formula; symmetry; method; ab-plane effective electron mass [mₑ]
TlSn₂(PO₄)₃; R-3c; ML-r²SCAN; 0.6
Eu₂MnSi₂O₇; P-42₁m; ML-r2SCAN+U; 0.5
Sr₅Ca₃Mg₂Sn₅; R-3c; ML-r²SCAN; 0.5
YFeRhO₆; P-31c; ML-r2SCAN+U; 2.8
NaBaLaH6; P3; ML-r²SCAN; 1.1
NaY3SiTe7; P63; ML-r²SCAN; 0.8
Na₂TlMnCl₆; R3; ML-r2SCAN+U+rVV10; 3
Rb₂MnSeO₆; P-31c; ML-r2SCAN+U; 4
CsB(SO₄)₂; P-3; ML-r²SCAN; 0.6
GdCoTeO₆; P-31c; ML-r2SCAN+U; 6
Cs₂Ba₁₀Pu₂Ti₃Se₇O₁₅; P-4; ML-r²SCAN; 26
FrK₂PS₄; I-42m; ML-r2SCAN+rVV10; 0.7
Li₃ScSe₃; R-3; ML-r²SCAN; 1.9
thallium(I) hexafluoroantimonate (TlSbF₆); R-3; ML-r²SCAN; 1.1
ordered CsYSe₁.₅S₀.₅; R3; ML-r2SCAN+rVV10; 0.5
Pt₃Ni₂S₈; P-3m1; ML-r2SCAN+rVV10; 0.5
Rb₃Mo₂O₇Br; P6₃/mmc; ML-r²SCAN; 13
Rb₃Mo₂O₆F₃; P6₃/mmc; ML-r²SCAN; 6
lanthanum gallium germanate (La₃Ga₅GeO₁₄); P3; ML-r²SCAN; 0.4
KHfFeF₉; R3; ML-r²SCAN; 16
Al₆GaPO₁₃; P4mm; ML-r²SCAN; 0.5
Ta₃Ge₁₀Au₃Se₁₄S₂; R-3m; ML-r2SCAN+rVV10; 0.4
Y₂Co₂PH₁₃; R-3m; ML-r²SCAN; 1.0
Mg₃Ni(OH)₆Br₂; R-3m; ML-r2SCAN+U; 7
K3Bi3PuTe8; R-3m; ML-r2SCAN+rVV10; 7
Li2SnI6; R-3; ML-r2SCAN+rVV10; 0.8
Rb₂SrMgCl₆; R-3; ML-r2SCAN+rVV10; 0.4
PbZr(BS3)2; R-3c; ML-r²SCAN; 1.2
NaTlCaCl₆; P-31c; ML-r2SCAN+rVV10; 1.3
CaCrSn(PO4)3; R-3; ML-r2SCAN+U; 2.5
Cs₃AgMo₂O₈; P-3m1; ML-r²SCAN; 6